Within ML-r²SCAN, Zr5VAu2 (space group P-4m2) is found to have a real relative permittivity (n² − k²) at 633 nm of -7.1.